Values estimated by a neural network for possibly hypothetical materials

Task: estimate the ML-DFT-r2SCAN result for a neutral O-site vacancy in KCa7Ir4Ta4O24 in P1 (in the oxygen-rich limit).
Answer: formation energy 4.1 eV

Q: What does ML-DFT-r2SCAN give for a neutral Si-site vacancy in BaPdSi (barium palladium silicide) in P213 (in the silicon-rich limit)?
A: The formation energy is 2.6 eV.

Q: What does ML-DFT-r2SCAN give for a neutral O-site vacancy in TiV2O6 (titanium vanadium oxide) in P21 (in the oxygen-rich limit)?
A: The formation energy is 3.5 eV.

Q: What does ML-DFT-r2SCAN give for a neutral S-site vacancy in Au32TeS15 in P-43m (in the sulfur-rich limit)?
A: The formation energy is 1.5 eV.